Every entry in this file is a machine-learned estimate of what the listed functional would return, not a calculated or measured result. Some random noise has been added.

In surrogate DFT (r2SCAN), the relaxed work of separation (cost per unit area of detaching the film, with the impurity on the more favourable face) associated with a layer of Ni(111) on a substrate of Ta-ended tungsten carbide-structured TaN(0001) with an amount of carbon equivalent to 0.62 ML sandwiched between them (remark: not checked against measurements) is 5.1 J m⁻².
Note that the surrogate DFT (r2SCAN) interfacial work of separation (both surfaces relaxed, impurity retained by the one that binds it more strongly) for Os(0001) on Nb2O5(110) with 0.42 ML of hydrogen where the two meet (remark: not checked against measurements) is 0.9 J m⁻².
Checked the surrogate r²SCAN+rVV10 interfacial work of separation for the In(101)/NaF(001) interface after the addition of sulfur at a coverage of 0.92 ML (remark: this method failed a lab check: a work of adhesion's change between two substrates) and got 0.3 J m⁻².
Entry for the Ir(001)/ZrSiO4(100) stack with fluorine at a coverage of 0.75 ML between the layers (remark: not checked against measurements): surrogate DFT (r2SCAN) work of separation after relaxation = about 0.7 J m⁻².
Next is NiAl(110) in contact with TiC(110) across an interface containing an amount of manganese equivalent to 1/4 ML (remark: this method has passed no lab check, and failed one on pairs that react), where surrogate r²SCAN+rVV10 puts the film-substrate work of separation (including relaxation, with the impurity remaining on the surface where it is more stable) at about 3.1 J m⁻².
Within the surrogate DFT (r2SCAN) approximation, the relaxed work of separation for a film of TiN(001) on ThO2(110) with sulfur at 0.34 monolayer coverage at the interface (remark: not checked against measurements) takes the value about 0.23 J m⁻².
Modelling Re(0001)/YVO4(100) with 7.9 zirconium atoms per square nanometre between film and substrate (remark: this method failed a lab check: a work of adhesion's change between two substrates) with surrogate r²SCAN+rVV10, one finds that the relaxed work of separation (impurity left on the energetically preferred surface) is 2.7 J m⁻².
In surrogate r²SCAN+rVV10, the relaxed separation work (lower of the values for leaving the impurity on the film or on the substrate) associated with Cu(111) on ZrO2-ended BaZrO3(001) with 10.4 atoms/nm² of sulfur where the two meet (remark: this method failed a lab check: a work of adhesion's change between two substrates) is about 0.7 J m⁻².
For reference, the surrogate DFT (r2SCAN) relaxed separation work for the W(110)/polar orthorhombic hafnia-structured ZrO2(110) interface after the addition of 0.86 ML of fluorine (remark: not checked against measurements) is 1.1 J m⁻².
In the surrogate r²SCAN+rVV10 description of the Ag(111)-on-Ti-ended Ti5Si3(0001) interface carrying 8.4e14 atoms/cm² of chlorine (remark: this method has passed no lab check, and failed one on pairs that react), the relaxed separation work (lower of the values for leaving the impurity on the film or on the substrate) is about 0.6 J m⁻².
Q: What is the surrogate DFT (r2SCAN) separation energy per unit area (after relaxation, impurity kept on the side that minimizes the energy) for Au(111) in contact with LiNbO3(11-20) across an interface containing boron at an areal density of 2.4 nm^-2 (remark: not checked against measurements)? A: about 0.65 J m⁻².
We report the surrogate DFT (r2SCAN) impurity-modified work of separation for Tl(0001) on PtCoO2(11-20) with an amount of sulfur equivalent to 1.38 ML where the two meet (remark: not checked against measurements) as 0.7 J m⁻².
[surrogate DFT (r2SCAN)] The work of separation for the interface between RuAl(110) and β-silicon nitride-structured Si3N4(10-10) containing 9.1 atoms of nitrogen per square nanometre (remark: not checked against measurements) is 2.2 J m⁻².
Based on surrogate DFT (r2SCAN), the relaxed work of adhesion for Au(001) bonded to ZrSiO4(101) with zirconium at a coverage of 0.55 ML in between (remark: not checked against measurements) is estimated at about 2.0 J m⁻².
In surrogate DFT (r2SCAN), the relaxed work of adhesion associated with the interface between AgMg(110) and Mg-ended MgB2(0001) containing 8.9 atoms/nm² of boron (remark: not checked against measurements) is 1.8 J m⁻².
